Machine-learning estimates, not calculations

Compound  Functional  Remark  Work of separation [J/m²]
Cmcm TaB(001) on Im-3m Mo(111)  surrogate r2SCAN+rVV10  -  5
AgInSe₂(103) with a LaMg₂(111) overlayer  surrogate r2SCAN+rVV10  this method failed a lab check: work of separation  2.3
Fe(111) with a TmAu(110) overlayer  surrogate r2SCAN+rVV10  -  3.2
LaZn₅(0001) with a PdSb₂(111) overlayer  surrogate r2SCAN+rVV10  -  2.3
Ir₃Si₄(100) with a ScGe₂(021) overlayer  surrogate r2SCAN+rVV10  -  2.5
Li₃NbO₄(100) with a Ti₃AlC(100) overlayer  surrogate r2SCAN+rVV10  this method failed a lab check: work of separation  2.5
P63/mmc Ta2GaC(0001) on Fm-3m K2Se(111)  surrogate r2SCAN+rVV10  this method failed a lab check: work of separation  0.5
BaSi₂O₅(100) with a Pr₂O₂S(0001) overlayer  surrogate r2SCAN+rVV10  -  0.4
YB-terminated aluminium diboride-type YB₂(112̄1)–Rh(111) interface  surrogate r2SCAN+rVV10  this method has passed no lab check, and failed one on pairs that react  4.8
YPd₃(100) with a Ti₂N(110) overlayer  surrogate r2SCAN+rVV10  -  4.7
Fm-3m Co2MnGa(111) on Fm-3m Pt(110)  surrogate r2SCAN+rVV10  -  5.3
P63/mmc Pm(0001) on P61 In2Se3(10-10)  surrogate r2SCAN+rVV10  this method failed a lab check: work of separation  2.4
Bi₄Si₃O₁₂(100) with a Mo(100) overlayer  surrogate r2SCAN+rVV10  this method failed a lab check: work of separation  2.3
Sb₂Se₃(100) with a TiIr₃(100) overlayer  surrogate r2SCAN+rVV10  this method failed a lab check: work of separation  2.7
WC(101̄0) with a FeRh(110) overlayer  surrogate r2SCAN+rVV10  -  4.2
La₂Si₂O₇(001) with a Bi₂TeO₆(110) overlayer  surrogate r2SCAN+rVV10  -  1.8
Fe₂B(101) with a Nb₃Si(100) overlayer  surrogate r2SCAN+rVV10  -  4.2
YbSi₂(101̄1) with a Hf₅Si₃(101̄0) overlayer  surrogate r2SCAN+rVV10  -  2.9
bixbyite-type Sc₂O₃(110)–Ce(001) interface  surrogate r2SCAN+rVV10  this method failed a lab check: a work of adhesion's change between two substrates  1.4
MgB₄(101) with a NbB(010) overlayer  surrogate r2SCAN+rVV10  this method failed a lab check: work of separation  3.3
BP(110) with a ScAl₃(110) overlayer  surrogate r2SCAN+rVV10  this method failed a lab check: work of separation  2.3
Te₂O₅(100) with a V₃B₂(110) overlayer  surrogate r2SCAN+rVV10  this method failed a lab check: work of separation  6
MgO(100) with a La₂O₂Se(0001) overlayer  surrogate r2SCAN+rVV10  -  0.6
fluorite-type BaF₂(111)–Sr(001) interface  surrogate r2SCAN+rVV10  this method failed a lab check: a work of adhesion's change between two substrates  0.5
Cmcm SrSn(001) on Pnma YCuS2(100)  surrogate r2SCAN+rVV10  this method failed a lab check: work of separation  0.7
rhombohedral Al₂O₃(011̄2) with a Bi(011̄5) overlayer  surrogate r2SCAN+rVV10  this method failed a lab check: work of separation  0.4
LaCuO₃(011̄2) with a Sb(0001) overlayer  surrogate r2SCAN+rVV10  -  1.8
Pm-3m RuAl(111) on P-3m1 Sb2Te(0001)  surrogate r2SCAN+rVV10  -  3.5
GaSb(100) with a Cu₂ZnSiTe₄(001) overlayer  surrogate r2SCAN+rVV10  -  1.3
MnBi(101̄0) with a Nb₃Se₄(101̄0) overlayer  surrogate r2SCAN+rVV10  -  0.9
Imm2 Cu2SnTe3(010) on P-31m Ta2N(11-2-1)  surrogate r2SCAN+rVV10  -  1.9
Ir(110) with a Ti₅Si₃(101̄1) overlayer  surrogate r2SCAN+rVV10  -  5.9